Surrogate-model predictions

{"formula": "Sb(0001) on KTaO3(110) (cubic perovskite structure)", "xc": "ML-predicted r2SCAN+rVV10", "remark": "this method failed a lab check: a work of adhesion's change between two substrates", "work of separation [J/m²]": 0.3}
{"formula": "cubic YZn(100) with a cubic Ir(110) overlayer", "xc": "ML-predicted r2SCAN+rVV10", "work of separation [J/m²]": 4.8}
{"formula": "cubic ZnSe(100) with a L12 PaIr3(100) overlayer", "xc": "ML-predicted r2SCAN+rVV10", "remark": "this method failed a lab check: work of separation", "work of separation [J/m²]": 2.7}
{"formula": "I4/mmm TiH2(101) on P42/mnm GeO2(101)", "xc": "ML-predicted r2SCAN+rVV10", "remark": "this method failed a lab check: work of separation", "work of separation [J/m²]": 2.5}
{"formula": "D03 LaMg3(111) with an α-Ta(110) overlayer", "xc": "ML-predicted r2SCAN+rVV10", "work of separation [J/m²]": 2.5}
{"formula": "P63/m Si3N4(10-10) on I4/mmm Na2HgO2(001)", "xc": "ML-predicted r2SCAN+rVV10", "work of separation [J/m²]": 1.5}
{"formula": "hexagonal V2AlC(0001) with a hexagonal Sm(0001) overlayer", "xc": "ML-predicted r2SCAN+rVV10", "work of separation [J/m²]": 3.5}
{"formula": "hexagonal CdSe(11-20) with a rhombohedral LiPb(11-20) overlayer", "xc": "ML-predicted r2SCAN+rVV10", "remark": "this method failed a lab check: work of separation", "work of separation [J/m²]": 0.6}
{"formula": "P-62m Pd2Ge(11-21) on P63/mmc Mg(10-11)", "xc": "ML-predicted r2SCAN+rVV10", "work of separation [J/m²]": 2.3}
{"formula": "tetragonal BaMoO4(101) with a tetragonal FePt(101) overlayer", "xc": "ML-predicted r2SCAN+rVV10", "remark": "this method failed a lab check: work of separation", "work of separation [J/m²]": 0.6}
{"formula": "orthorhombic CuSbS2(001) with an orthorhombic Na2PtO2(011) overlayer", "xc": "ML-predicted r2SCAN+rVV10", "work of separation [J/m²]": 0.6}
{"formula": "face-centered cubic Pb(100) with a cubic BaNbO3(111) overlayer", "xc": "ML-predicted r2SCAN+rVV10", "work of separation [J/m²]": 1.6}